# A fitted model's guesses for possibly hypothetical materials

We ran ML-r²SCAN with HSE06's shift on a-Se-Sb-Te (25 at.% Sb and 17 at.% Te, balance Se) (remark: a learned potential made the glass; this method failed a lab check) and found that its estimated Eg (Tauc) is 0.96 eV.